These calculated values have been blurred a little, so none is exact

Task: estimate the approximate HSE06 result for La substituting for Hf paired with Mg occupying one Hf site at nearest-neighbour distance in o-HfO2 (Pca21) (remark: the host may rearrange around Mg_Hf(+1)).
Answer: energy gain upon La_Hf(-1) + Mg_Hf(+1) → La_Hf–Mg_Hf(0) 1.31 eV